ML estimates for known or invented materials (not simulated directly):

1. copper tungsten sulfide (Cu2WS4) (space group I-42m, #121), nitrogen at the sulfur position (N_S): ML-hybrid DFT (HSE06) (remark: further charges may be stable) (-/0) level relative to the valence band maximum 0.8 eV
2. ordered Ba2.25Sr0.75MoN4 (space group P-1, #2), niobium at the molybdenum position (Nb_Mo): ML-r²SCAN with HSE06 band edges (remark: further charges may be stable) (-/0) level relative to the valence band maximum 0.6 eV
3. GeIrSe (space group P2_1, #4), chlorine at the selenium position (Cl_Se): ML-hybrid DFT (HSE06) (remark: further charges may be stable) (-/0) level relative to the valence band maximum 0.8 eV
4. SnCa3O (space group Pm-3m, #221), lithium at the calcium position (Li_Ca): ML-r²SCAN with HSE06 band edges (remark: further charges may be stable) (-/0) level relative to the valence band maximum 0.0 eV
5. silicon nitride (Si3N4) (space group P6_3/m, #176), rhodium at the silicon position (Rh_Si): ML-r²SCAN with HSE06 band edges (remark: further charges may be stable) (-/0) level relative to the valence band maximum 2.1 eV
6. MgV2O6 (space group Pbcn), Cr on V's site: ML-r²SCAN with HSE06 band edges (remark: further charges may be stable) (-/0) level relative to the valence band maximum 2.5 eV
7. wurtzite-stannite MgCu2SiSe4, fluorine at the selenium position (F_Se): ML-r²SCAN with HSE06 band edges (remark: further charges may be stable) (-/0) level relative to the valence band maximum 1.3 eV
8. FeGe4P4 (space group P1), P on Fe's site: ML-hybrid DFT (HSE06) (remark: further charges may be stable) (-/0) level relative to the valence band maximum 1.5 eV